Learned estimates of DFT results for known or invented materials

Crystal, Space group, Method, Electronic contribution to the dielectric constant
nickel indium oxide (NiIn₂O₅), #12, ML-DFT-HSE06, 5.35